Properties predicted by machine learning (not first-principles results).

Task: estimate the ML-r2SCAN+U result for BaCo3P4O14 in P2_1/c.
Answer: highest longitudinal phonon frequency at gamma 1226 cm-1

Q: What does ML-r2SCAN+rVV10 give for RbAu3S2 (rubidium gold sulfide) in P-3m1?
A: The highest longitudinal phonon frequency at gamma is 360 cm-1.

Task: estimate the ML-r2SCAN+U result for HfCaGeO4 in Pnma.
Answer: highest longitudinal phonon frequency at gamma 777 cm-1

Task: estimate the ML-r2SCAN result for K2PbO3 (potassium lead oxide) in Cmc2_1.
Answer: highest longitudinal phonon frequency at gamma 614 cm-1

Task: estimate the ML-r2SCAN result for Li2CrO4 (lithium chromium oxide) in Cmcm.
Answer: highest longitudinal phonon frequency at gamma 1025 cm-1

Task: estimate the ML-r2SCAN result for Sr6YInB6O18 in R-3.
Answer: highest longitudinal phonon frequency at gamma 1366 cm-1

Q: What does ML-r2SCAN+rVV10 give for YSbSe3 in C2/m?
A: The highest longitudinal phonon frequency at gamma is 235 cm-1.

Q: What does ML-r2SCAN give for BaBeGe2P4 in I-4?
A: The highest longitudinal phonon frequency at gamma is 520 cm-1.

Q: What does ML-r2SCAN give for Ag3RuO3Cl in R3m?
A: The highest longitudinal phonon frequency at gamma is 741 cm-1.

Task: estimate the ML-r2SCAN result for Sn2Ag6Be2ZrMgSe12 in I-4.
Answer: highest longitudinal phonon frequency at gamma 455 cm-1

Q: What does ML-r2SCAN+U give for AlVTi2O8 (aluminum vanadium titanium oxide) in P2/c?
A: The highest longitudinal phonon frequency at gamma is 894 cm-1.

Q: What does ML-r2SCAN+rVV10 give for SrDyLiS3 (strontium dysprosium lithium sulfide) in C2/m?
A: The highest longitudinal phonon frequency at gamma is 386 cm-1.

Task: estimate the ML-r2SCAN+rVV10 result for AsAlO3 in Cc.
Answer: highest longitudinal phonon frequency at gamma 973 cm-1

Q: What does ML-r2SCAN+rVV10 give for VOI3 in C2?
A: The highest longitudinal phonon frequency at gamma is 793 cm-1.

Q: What does ML-r2SCAN give for SnK2Cl2F4 in I4/mmm?
A: The highest longitudinal phonon frequency at gamma is 586 cm-1.

Task: estimate the ML-r2SCAN result for Ba3Ga2N4 (barium gallium nitride) in C2/c.
Answer: highest longitudinal phonon frequency at gamma 608 cm-1

Q: What does ML-r2SCAN+U give for Li2MgO2 in Immm?
A: The highest longitudinal phonon frequency at gamma is 763 cm-1.

Q: What does ML-r2SCAN+rVV10 give for Rb2NaNbTe4 in I-42m?
A: The highest longitudinal phonon frequency at gamma is 260 cm-1.

Q: What does ML-r2SCAN+U give for TeCrO3 in P-1?
A: The highest longitudinal phonon frequency at gamma is 752 cm-1.

Task: estimate the ML-r2SCAN result for CuLaSeS in P3m1.
Answer: highest longitudinal phonon frequency at gamma 304 cm-1

Q: What does ML-r2SCAN+rVV10 give for Bi2OF4 in P-1?
A: The highest longitudinal phonon frequency at gamma is 590 cm-1.

Q: What does ML-r2SCAN+rVV10 give for SnSrK4Ge2Cl12 in P1?
A: The highest longitudinal phonon frequency at gamma is 295 cm-1.

Q: What does ML-r2SCAN+U give for CoGa4Bi2O10 in P21/c?
A: The highest longitudinal phonon frequency at gamma is 741 cm-1.

Q: What does ML-r2SCAN give for HgZnS2 in I-42d?
A: The highest longitudinal phonon frequency at gamma is 321 cm-1.

Task: estimate the ML-r2SCAN result for La2TeO6 in P2_12_12_1.
Answer: highest longitudinal phonon frequency at gamma 733 cm-1

Q: What does ML-r2SCAN+U give for MgPdO3 (magnesium palladium oxide) in R-3?
A: The highest longitudinal phonon frequency at gamma is 676 cm-1.

Task: estimate the ML-r2SCAN+rVV10 result for InScF6 (indium scandium fluoride) in C2/m.
Answer: highest longitudinal phonon frequency at gamma 671 cm-1

Q: What does ML-r2SCAN+rVV10 give for ZrNBr in R-3m?
A: The highest longitudinal phonon frequency at gamma is 696 cm-1.

Task: estimate the ML-r2SCAN+U result for Fe2CeO4Cl in P-1.
Answer: highest longitudinal phonon frequency at gamma 686 cm-1

Task: estimate the ML-r2SCAN result for KTa4N7 (potassium tantalum nitride) in Pnma.
Answer: highest longitudinal phonon frequency at gamma 998 cm-1

Task: estimate the ML-r2SCAN+rVV10 result for RbAu3Se2 in P-3m1.
Answer: highest longitudinal phonon frequency at gamma 242 cm-1

Q: What does ML-r2SCAN give for MnAg2GeS4 in Pmn2_1?
A: The highest longitudinal phonon frequency at gamma is 394 cm-1.